According to ML-r2SCAN, Nb as a dilute alloying solute in ω-titanium has an enthalpy of solution from the pure element of 0.39 eV.

At the ML-r2SCAN level, Ti as a dilute alloying solute in fcc copper shows an enthalpy of solution from the pure element of 0.26 eV.

At the ML-r2SCAN level, a dilute W solute in Ta (Im-3m) shows an enthalpy of solution from the pure element of -0.17 eV.

At the ML-r2SCAN level, Si as a dilute alloying solute in Hf (hafnium) (P63/mmc, no. 194) shows an enthalpy of solution from the pure element of -0.59 eV.

At the ML-r2SCAN level, Rh as a dilute alloying solute in α-chromium shows an enthalpy of solution from the pure element of 0.19 eV.

According to ML-r2SCAN, a dilute Fe solute in Ag (P63/mmc) has an enthalpy of solution from the pure element of 1.22 eV.

At the ML-r2SCAN level, Ca as a dilute alloying solute in Mn (manganese) (P4132, no. 213) shows an enthalpy of solution from the pure element of 1.67 eV.

At the ML-r²SCAN+rVV10 level, Sr as a dilute alloying solute in Bi (bismuth) (R-3m, no. 166) shows an enthalpy of solution from the pure element of -1.23 eV.

According to ML-r2SCAN, Ga as a dilute alloying solute in fcc rhodium has an enthalpy of solution from the pure element of -1.23 eV.

At the ML-r²SCAN+rVV10 level, a dilute Hf solute in Sb (C2/m) shows an enthalpy of solution from the pure element of 0.34 eV.

According to ML-r2SCAN, Ru as a dilute alloying solute in Ir (iridium) (Fm-3m, no. 225) has an enthalpy of solution from the pure element of -0.16 eV.

At the ML-r2SCAN level, a dilute Ge solute in Pd (Fm-3m) shows an enthalpy of solution from the pure element of -1.45 eV.

At the ML-r²SCAN+rVV10 level, Sr as a dilute alloying solute in As (arsenic) (R-3m, no. 166) shows an enthalpy of solution from the pure element of -0.75 eV.

According to ML-r2SCAN, Al as a dilute alloying solute in Sn (tin) (I41/amd, no. 141) has an enthalpy of solution from the pure element of 0.38 eV.

According to ML-r2SCAN, Ir as a dilute alloying solute in Zr (zirconium) (P63/mmc, no. 194) has an enthalpy of solution from the pure element of -0.59 eV.